ML estimates for possibly hypothetical materials (not simulated directly).

SrRhFeGa2 [I-4m2] by ML-r2SCAN meta-GGA → VLT (10 nm film) 28.3 %